melt-quenched amorphous Sr–In–S (32 at.% Sr, 23 at.% In and 45 at.% S) was studied in ML-r²SCAN (remark: a learned potential made the glass), where its static dielectric constant equals 16.